Machine-learning estimates, not calculations

compound; symmetry; system; functional; remark; result
4H-carborundum; -; B-for-Si substitution complexed with a S-for-Si substitution (B_{Si}–S_{Si}); surrogate HSE06; shallow levels aren't counted; (0/+) donor level below the conduction band 0.8 eV
diamond cubic elemental silicon; Fd-3m; Br-vacancy complex (Br_{Si}–V_{Si}); ML-estimated HSE06; -; binding energy of the complex (positive if bound) for (Br_{Si}–V_{Si})²⁺ formed from Br_{Si}²⁺ + V_{Si}⁰ 2.92 eV